Predictions of a model fitted to DFT for materials that may not exist (not first-principles results):

Compound & Space group & System & Theory & Remark & Transition level ε(-/0) measured from the VBM [eV] \\
\hline
monoclinic Zn2VReO8 & C2 & Ti_Re & ML-r2SCAN+rVV10 with HSE06 band edges & further charges may be stable & 1.59 \\
cubic ordered In0.125Ga0.875N & F-43m & N_i & ML-r2SCAN with HSE06 band edges & further charges may be stable & 2.31 \\
Ba2InSbO6 & Fm-3m & K on Ba's site & ML-DD-RSH-CAM & further charges may be stable & 1.27 \\
stannite Ag2CdSnS4 & - & P_S & ML-DD-RSH-CAM & further charges may be stable & 1.23 \\